Crystal; Symmetry; Functional; ab-plane effective electron mass [m_0]
AgS2Sc; No. 122; ML-DFT (r2SCAN); 1.02
FrPbInF6; P-31c; ML-r2SCAN+rVV10; 0.72
HfMo4O24Pb3Ra2Sr6; No. 139; ML-r2SCAN+U; 0.76
Nd3NiAlS7; P63; ML-DFT (r2SCAN); 9.4
Ag2O2ScSmTe2; No. 194; ML-r2SCAN+rVV10; 1.25
Ag2At3Fr; No. 139; ML-r2SCAN+rVV10; 0.195
CoLiSe2; No. 160; ML-DFT (r2SCAN); 0.50
rubidium gadolinium bis(molybdate); No. 164; ML-DFT (r2SCAN); 1.04
MoO8RbS2; No. 194; ML-r2SCAN+U; 5.1
Ca2S(SH)2; R3; ML-r2SCAN+rVV10; 0.86
CuN4ScTi2; No. 164; ML-DFT (r2SCAN); 0.66
ClFeO15Rb4V5; No. 75; ML-DFT (r2SCAN); 11.8
CaMgSbF; P4/nmm; ML-DFT (r2SCAN); 0.32
AlC2NaO6; No. 148; ML-DFT (r2SCAN); 1.15
AcO4P; No. 88; ML-DFT (r2SCAN); 0.89
RbMnCrF6; P312; ML-r2SCAN+U; 14.0
ordered Mg0.5Cd0.5Y2S4; No. 81; ML-DFT (r2SCAN); 0.60
Ac2Ba9O35Ta8Zn3; No. 164; ML-DFT (r2SCAN); 1.03
Al2Br8CaPr; No. 148; ML-r2SCAN+rVV10; 5.8
K2LiRhH6; P-3m1; ML-DFT (r2SCAN); 1.06
BiBr6Ga2K; No. 146; ML-r2SCAN+rVV10; 1.58
GaO6TlY2; No. 146; ML-r2SCAN+U; 0.49
CeCsSe2; No. 166; ML-r2SCAN+rVV10; 7.0
YInWO6; P-31c; ML-DFT (r2SCAN); 0.91
As10Ga4Pb; No. 160; ML-DFT (r2SCAN); 0.182
CoF5K2; No. 123; ML-r2SCAN+U; 39
H2O6UY2; No. 164; ML-r2SCAN+rVV10; 11.7
GdK2O8RbTa2; No. 164; ML-DFT (r2SCAN); 0.56
CaO8Sr2V2; No. 166; ML-DFT (r2SCAN); 2.32
Mg4N5Re; No. 79; ML-DFT (r2SCAN); 1.19
As4Li2Zn5; No. 111; ML-r2SCAN+rVV10; 0.153
ordered Rb0.2Na0.8Br; No. 87; ML-r2SCAN+rVV10; 0.34